Formula & Symmetry & Case & Theory & Tunnelling contribution as a percentage of thermal conductivity \\
\hline
scandium magnesium selenide (Sc₂MgSe₄) & C2 & temperature: 300 K & ML-r²SCAN+rVV10 & 5.2 \\